Estimated by a model fitted to DFT

{"formula": "bcc Na(100)/orthorhombic GeSe(100) junction", "xc": "ML-estimated r²SCAN+rVV10", "remark": "this method failed a lab check: work of separation", "ideal work of separation (W_sep) [J/m²]": 0.67}
{"formula": "tetragonal ScPO4(110)/rhombohedral La4Ti3O12(01-12) junction", "xc": "ML-estimated r²SCAN+rVV10", "ideal work of separation (W_sep) [J/m²]": 0.94}
{"formula": "hexagonal WC(10-11)/cubic AcH2(111) junction", "xc": "ML-estimated r²SCAN+rVV10", "ideal work of separation (W_sep) [J/m²]": 2.64}
{"formula": "Ir(111) on Sr-ended SrSnO3(010) (orthorhombic perovskite structure)", "xc": "ML-estimated r²SCAN+rVV10", "remark": "this method failed a lab check: a work of adhesion's change between two substrates", "separation work [J/m²]": 0.98}
{"formula": "tetragonal SnO2(110)/monoclinic Ba3As14(010) junction", "xc": "ML-estimated r²SCAN+rVV10", "ideal work of separation (W_sep) [J/m²]": 1.17}
{"formula": "tetragonal NbPd3(101)/α-Ga(100) junction", "xc": "ML-estimated r²SCAN+rVV10", "ideal work of separation (W_sep) [J/m²]": 3.5}
{"formula": "interface between Pb(001) and Ti-ended Ti2AlN(0001)", "xc": "ML-estimated r²SCAN+rVV10", "remark": "this method has passed no lab check, and failed one on pairs that react", "separation work [J/m²]": 2.64}
{"formula": "CsCl-type ThTe(110)/fcc Pd(100) junction", "xc": "ML-estimated r²SCAN+rVV10", "ideal work of separation (W_sep) [J/m²]": 3.93}
{"formula": "Au(111) on NaF(110) (rock salt structure)", "xc": "ML-estimated r²SCAN+rVV10", "remark": "this method failed a lab check: a work of adhesion's change between two substrates", "separation work [J/m²]": 0.5}
{"formula": "hexagonal NbN(10-11)/monoclinic AlNbO4(001) junction", "xc": "ML-estimated r²SCAN+rVV10", "remark": "this method failed a lab check: work of separation", "ideal work of separation (W_sep) [J/m²]": 2.02}
{"formula": "cubic ScSe(100)/cubic Na2Se(110) junction", "xc": "ML-estimated r²SCAN+rVV10", "remark": "this method failed a lab check: work of separation", "ideal work of separation (W_sep) [J/m²]": 0.37}
{"formula": "orthorhombic Pd7Se4(010)/perovskite Ti3AlC(110) junction", "xc": "ML-estimated r²SCAN+rVV10", "ideal work of separation (W_sep) [J/m²]": 4.9}